These calculated values have been blurred a little, so none is exact

[approximate DFT-HSE06] wurtzite AlN in P6₃mc, complex formed by a Ti-for-Al substitution and an Y-for-Al substitution: transition level above valence band (+1/0) = 3.48 eV
[approximate DFT-HSE06] HfZrO₄ in Pc, complex formed by a Si-for-Hf substitution and H in an interstitial position, long-range-ordered alloy: transition level above valence band (+1/-1) = 3.44 eV
[approximate DFT-HSE06] wurtzite GaN, complex formed by a Sc-for-Ga substitution and a vacant N site: transition level above valence band (+2/+1) = 0.87 eV
[approximate DFT-HSE06] alpha-quartz SiO₂ in P3₂21, complex formed by an Al-for-Si substitution and a Ge-for-Si substitution: transition level above valence band (0/-1) = 1.52 eV
[approximate DFT-HSE06] monoclinic HfO₂ in P2₁/c, complex formed by a N-for-O substitution and F in an interstitial position (remark: N_O–F_i(+3) can rearrange into a lower defect; the host may rearrange around N_O–F_i(+3); N_O–F_i(+2) can rearrange into a lower defect; the host may rearrange around N_O–F_i(+2); N_O–F_i can rearrange into a lower defect): transition level above valence band (+3/+2) = 1.81 eV
[approximate DFT-HSE06] C in Fd3̄m, complex formed by a substitutional O atom and a substitutional S atom (remark: O_C–S_C(-1) has rearranged away from the named sites; O_C–S_C(-2) has rearranged away from the named sites): transition level above valence band (-1/-2) = 5.42 eV
[approximate DFT-HSE06] monoclinic ZrO₂, complex formed by a N-for-O substitution and a vacant O site: transition level above valence band (+1/0) = 3.76 eV
[approximate DFT-HSE06] 4H-SiC, complex formed by a Cl-for-C substitution and a P-for-Si substitution: transition level above valence band (0/-1) = 3.15 eV
[approximate DFT-HSE06] α-Al₂O₃, complex formed by a vacant O site and H in an interstitial position: transition level above valence band (-1/-3) = 7.83 eV
[approximate DFT-HSE06] monoclinic Ga₂O₃, complex formed by a Ca-for-Ga substitution and a vacant Ga site (remark: Ca_Ga–v_Ga(-3) may not be converged; Ca_Ga–v_Ga can rearrange into a lower defect): transition level above valence band (-1/-3) = 2.32 eV
[approximate DFT-HSE06] InGaZnO4 in P2/m, Sn on In's site next to a vacancy of In, an ordered alloy (remark: the host may rearrange around Sn_In–v_In(+1)): transition level above valence band (+1/-1) = 0.83 eV
[approximate DFT-HSE06] α-quartz GeO2 in P3121, P on Ge's site next to a vacancy of Ge (remark: the host may rearrange around P_Ge–v_Ge(0); P_Ge–v_Ge can rearrange into a lower defect): transition level above valence band (0/-1) = 3.22 eV
[approximate DFT-HSE06] cubic Y2O3 in Ia-3, Ca on Y's site next to Zr on Y's site: transition level above valence band (+1/0) = 0.96 eV
[approximate DFT-HSE06] c-In₂O₃, complex formed by a C-for-O substitution and a Ge-for-In substitution (remark: the host may rearrange around C_O–Ge_In(+7); C_O–Ge_In(+7) may not be converged; the host may rearrange around C_O–Ge_In(+5); C_O–Ge_In(+5) may not be converged): transition level above valence band (+7/+5) = 1.51 eV
[approximate DFT-HSE06] zinc-blende SiGe, silicon divacancy, long-range-ordered alloy (remark: v_Si–v_Si(+1) can rearrange into a lower defect; v_Si–v_Si(0) can rearrange into a lower defect; v_Si–v_Si can rearrange into a lower defect): transition level above valence band (+1/0) = 0.03 eV
[approximate DFT-HSE06] zinc-blende GaAs, complex formed by a Si-for-Ga substitution and a vacant Ga site: transition level above valence band (0/-1) = 0.46 eV